Surrogate-model predictions

surrogate HSE06 hybrid DFT predicts that a defect pair of substitutional Ca on the Ga site and substitutional Ge on the Ga site (Ca_{Ga}–Ge_{Ga}) in gallium(III) nitride has a binding energy of the complex (positive if bound) for Fermi energy at the conduction band edge of 0.56 eV.